# Predictions of a model fitted to DFT for known or invented materials

With ML-r²SCAN, we obtain for Ti₄WC₂O₇ (space group R3̄c, #167) (remark: without LO-TO splitting) a maximum zone-center phonon frequency (no LO-TO splitting) of 906 1/cm.
With ML-r²SCAN, we obtain for Ba₄RaNaNb₂O₁₇ (space group Pm3̄, #200) (remark: without LO-TO splitting) a maximum zone-center phonon frequency (no LO-TO splitting) of 948 1/cm.
With ML-r²SCAN, we obtain for YSc₆Al₂Co₄ (space group Amm2, #38) a rigidity modulus of 35 GPa.
With ML-RPBE, we obtain for a (0 0 1)-oriented Co₄Ni₅Ir₆Ru₃Pt₆ surface (space group P4mm, #99) a ΔE_N (RPBE) of 0.5 eV.